monoclinic Ga$_{16}$Cu$_{8}$Ni$_{9}$Ag$_{6}$Pd$_{3}$ (P2$_{1}$/m, monoclinic)
functional: ML-r²SCAN
unscreened plasma energy of the conduction electrons: 5.1 eV